At the ML-r²SCAN with HSE06 band edges level, interstitial F in MgSO4·H2O [C2/c] (in the growth that favours it most) (remark: further charges may be stable) shows an E$_{form}$ (E$_F$ at midgap) of 1.72 eV.
At the ML model of the study of a defect (r²SCAN, against HSE06's band edges, with one trapped carrier's self-interaction removed) level, a Sn substitutional on Bi (Sn$_{Bi}$) in La$_4$Bi$_2$O$_9$ [P1] (remark: further charges may be stable) shows a defect formation energy for a midgap Fermi level, minimized over the allowed atomic chemical potentials of 0.98 eV.
According to an ML model of the study of a defect (r²SCAN+rVV10, against HSE06's band edges), Na in an interstitial position (Na$_{i}$) in Ba$_4$PdP$_2$ [I$\bar{4}$2d] (remark: further charges may be stable) has a defect formation energy for a midgap Fermi level, minimized over the allowed atomic chemical potentials of 0.94 eV.
At the ML-r²SCAN with HSE06 band edges level, Li vacancy in LiTaS3 [Cmcm] (in the growth that favours it most) (remark: further charges may be stable) shows an E$_{form}$ (E$_F$ at midgap) of 0.51 eV.
At the ML-r²SCAN with HSE06 band edges level, a Sn self-interstitial (Sn$_{i}$) in CdSnAs$_2$ (cadmium tin arsenide) [I$\bar{4}$2d] (at the defect's most favorable μ limit) (remark: further charges may be stable) shows an E$_{form}$ (E$_F$ at midgap) of 1.98 eV.
According to ML-r²SCAN+rVV10 with HSE06 band edges, an O-on-La antisite (O$_{La}$) in LaScO$_3$ (lanthanum scandate) [R3m] (at the defect's most favorable μ limit) (remark: further charges may be stable) has an E$_{form}$ (E$_F$ at midgap) of 2.25 eV.
According to ML-r²SCAN with HSE06 band edges, a Si monovacancy (V$_{Si}$) in SiO(SO$_3$) [Pna2$_1$] (at the defect's most favorable μ limit) (remark: further charges may be stable) has an E$_{form}$ (E$_F$ at midgap) of 4.17 eV.
At the ML-r²SCAN with HSE06 band edges level, a Zn monovacancy (V$_{Zn}$) in ZnSeO$_4$ (zinc selenate) [P2/c] (at the defect's most favorable μ limit) (remark: further charges may be stable) shows an E$_{form}$ (E$_F$ at midgap) of 3.15 eV.